* ScHgIO6 (space group No. 70): ML-r2SCAN+rVV10 and HSE06 high-frequency dielectric constant ε∞ 3.95
* KRb3Ru2O6 (space group C2/m): ML-DFT-HSE06 high-frequency dielectric constant ε∞ 3.69
* YAsO4 (space group No. 82): ML-DFT-r2SCAN high-frequency dielectric constant ε∞ (r2SCAN) 2.80
* Cd2NiO3 (space group No. 71): ML-DFT-r2SCAN high-frequency dielectric constant ε∞ (r2SCAN) 6.13
* ordered Ba1.5Sr0.5Al2O5 (space group No. 46): ML-DFT-r2SCAN high-frequency dielectric constant ε∞ 3.20
* TiMg2O4 (space group No. 227): ML-DFT-HSE06 high-frequency dielectric constant ε∞ 3.38
* BeNa6Rb4P4 (space group No. 2): ML-HSE06, on the structure from r2SCANh optical dielectric constant ε∞ calculated with HSE06 4.87
* ordered MgTe0.25S0.75 (space group No. 160): ML-DFT-HSE06 high-frequency dielectric constant ε∞ 4.18
* MgCu2SiTe4 (space group No. 7): ML-DFT-r2SCAN high-frequency dielectric constant ε∞ 9.3
* CdCs2P2O7 (space group No. 6): ML-DFT-r2SCAN high-frequency dielectric constant ε∞ (r2SCAN) 2.58
* PdRbPSe4 (space group No. 140): ML-DFT-HSE06 high-frequency dielectric constant ε∞ 4.76
* Pb2Ta2MgSr3O12 (space group No. 129): ML-DFT-r2SCAN high-frequency dielectric constant ε∞ (r2SCAN) 5.02
* PbFr2F6 (space group No. 225): ML-DFT-HSE06 high-frequency dielectric constant ε∞ 2.18
* Zr4Th2C3N12 (space group No. 12): ML-DFT-r2SCAN high-frequency dielectric constant ε∞ (r2SCAN) 6.63
* ScTl2F5 (space group No. 15): ML-DFT-HSE06 high-frequency dielectric constant ε∞ 2.95
* CO4SF2 (space group No. 113): ML-DFT-HSE06 high-frequency dielectric constant ε∞ 2.07
* Cs2TeS4 (space group No. 139): ML-r2SCAN and r2SCAN+rVV10 high-frequency dielectric constant ε∞ 5.21
* Ru7Ca2O18 (space group No. 2): ML-DFT-HSE06 high-frequency dielectric constant ε∞ 9.9
* AlGaCdTe3Se (space group No. 11): ML-DFT-HSE06 high-frequency dielectric constant ε∞ 7.00
* NdLuO4 (space group No. 2): ML-r2SCAN0 high-frequency dielectric constant ε∞ 3.56
* IrSn3TiTa7Sr2O26 (space group No. 162): ML-DFT-HSE06 high-frequency dielectric constant ε∞ 4.54
* Co3Mn9Ti6Li12Ge2O40 (space group No. 2): ML-HSE06, on the structure from r2SCAN+U high-frequency dielectric constant ε∞ 4.51
* ordered Cd0.5Mg0.5Se (space group No. 156): ML-r2SCAN and r2SCAN+rVV10 high-frequency dielectric constant ε∞ 5.19
* Ga2ZnSe4 (space group No. 10): ML-DFT-HSE06 high-frequency dielectric constant ε∞ 6.39
* HfSc3K3S8 (space group No. 8): ML-r2SCAN and r2SCAN+rVV10 high-frequency dielectric constant ε∞ 5.33
* ordered CsRbAlSi0.5Sn0.5 (space group No. 38): ML-DFT-r2SCAN high-frequency dielectric constant ε∞ (r2SCAN) 7.69
* Sn2SO4 (space group I-42d): ML-DFT-r2SCAN high-frequency dielectric constant ε∞ (r2SCAN) 4.32
* Mo3Y2O12 (space group No. 15): ML-DFT-HSE06 high-frequency dielectric constant ε∞ 3.81
* Na8CeO6 (space group P4/n): ML-DFT-r2SCAN high-frequency dielectric constant ε∞ 3.01
* Ga2Li2K2O5 (space group No. 3): ML-DFT-HSE06 high-frequency dielectric constant ε∞ 2.81
* Sn3CaF12 (space group No. 12): ML-DFT-r2SCAN high-frequency dielectric constant ε∞ (r2SCAN) 2.28
* CrAgF5 (space group No. 12): ML-DFT-HSE06 high-frequency dielectric constant ε∞ 2.95